Machine-learning estimates, not calculations

4H-SiC (P63mc), Ga on Si's site next to interstitial N | ML-predicted HSE (remark: shallow levels aren't counted) | double donor level (1+/2+) above E$_{v}$ 0.11 eV
alpha-Al2O3 (R-3c), As on O's site next to Cd on Al's site | surrogate HSE | complex binding energy for (As$_{\mathrm{O}}$-Cd$_{\mathrm{Al}}$)$^{1-}$ from As$_{\mathrm{O}}^{0}$ + Cd$_{\mathrm{Al}}^{1-}$ (positive means attraction) 0.28 eV